Values estimated by a neural network for materials that may not exist (not simulated directly).

With an ML model of a dielectric-dependent hybrid+SOC, we obtain for Na0.5Ag0.5SbO3/SrSnO3 on AgNbO3(001) (remark: this method failed a lab check) a hole barrier from the first layer into the second of 1.27 eV.

With an ML model of a dielectric-dependent hybrid+SOC, we obtain for the junction between β-Al0.75In0.5Ga0.75O3 and β-Ga2O3, coherently strained to (010)-oriented β-AlGaO3 (remark: this method failed a lab check) a hole barrier from the first layer into the second of 0.13 eV.

Calculations on the junction between BaTi0.25Hf0.75O3 and Pb0.5Ba0.5SnO3, coherently strained to (001)-oriented AgNbO3 with an ML model of a dielectric-dependent hybrid+SOC (remark: this method failed a lab check) yield a hole barrier from the first layer into the second of -0.30 eV.

With an ML model of a dielectric-dependent hybrid+SOC, we obtain for the junction between BiSc0.25Ga0.75O3 and KNbO3, coherently strained to (001)-oriented NdScO3 (remark: this method failed a lab check) a hole barrier from the first layer into the second of 0.56 eV.

With an ML model of a dielectric-dependent hybrid+SOC, we obtain for SrTiO3/CaHfO3 on SrTiO3(001) (remark: this method failed a lab check) a hole barrier from the first layer into the second of 0.67 eV.

Calculations on CaHfO3/CaHf0.25Sn0.75O3 on LaAlO3(001) with an ML model of a dielectric-dependent hybrid+SOC (remark: this method failed a lab check) yield a hole barrier from the first layer into the second of 0.38 eV.

With an ML model of a dielectric-dependent hybrid+SOC, we obtain for the junction between β-Ga1.75In0.25O3 and β-Al1.25In0.25Ga0.5O3, coherently strained to (010)-oriented β-In0.5Ga1.5O3 (remark: this method failed a lab check) a hole barrier from the first layer into the second of 0.11 eV.

Calculations on β-AlIn0.25Ga0.75O3/β-Al1.25In0.25Ga0.5O3 on β-In0.5Ga1.5O3(−201) with an ML model of a dielectric-dependent hybrid+SOC (remark: this method failed a lab check) yield a hole barrier from the first layer into the second of 0.09 eV.

Calculations on the junction between SrGe0.5Hf0.5O3 and PbTiO3, coherently strained to (001)-oriented Ba0.5Sr0.5TiO3 with an ML model of a dielectric-dependent hybrid+SOC (remark: this method failed a lab check) yield a hole barrier from the first layer into the second of -1.59 eV.

With an ML model of a dielectric-dependent hybrid+SOC, we obtain for the junction between LaSc0.25Al0.75O3 and KNb0.5Ta0.5O3, coherently strained to (001)-oriented Ba0.5Sr0.5TiO3 (remark: this method failed a lab check) a hole barrier from the first layer into the second of 0.04 eV.

With an ML model of a dielectric-dependent hybrid+SOC, we obtain for KTaO3/PbHfO3 on Sr0.5Pb0.5SnO3(001) (remark: this method failed a lab check) a hole barrier from the first layer into the second of -0.80 eV.

With an ML model of a dielectric-dependent hybrid+SOC, we obtain for the junction between KSb0.5Nb0.5O3 and LaScO3, coherently strained to (001)-oriented PrScO3 (remark: this method failed a lab check) a hole barrier from the first layer into the second of -0.25 eV.

With an ML model of a dielectric-dependent hybrid+SOC, we obtain for the junction between CaTiO3 and YAlO3, coherently strained to (001)-oriented LaGaO3 (remark: this method failed a lab check) a hole barrier from the first layer into the second of 0.31 eV.

Calculations on the junction between PbHf0.25Zr0.75O3 and LaYO3, coherently strained to (001)-oriented PbSnO3 with an ML model of a dielectric-dependent hybrid+SOC (remark: this method failed a lab check) yield a hole barrier from the first layer into the second of 0.77 eV.

Calculations on the junction between β-Al0.25In0.5Ga1.25O3 and β-Ga1.75In0.25O3, coherently strained to (010)-oriented β-Al0.25Ga1.75O3 with an ML model of a dielectric-dependent hybrid+SOC (remark: this method failed a lab check) yield a hole barrier from the first layer into the second of 0.19 eV.

Calculations on BaHf0.75Ti0.25O3/LaScO3 on Ba0.5Pb0.5Hf0.25Sn0.75O3(001) with an ML model of a dielectric-dependent hybrid+SOC (remark: this method failed a lab check) yield a hole barrier from the first layer into the second of -0.13 eV.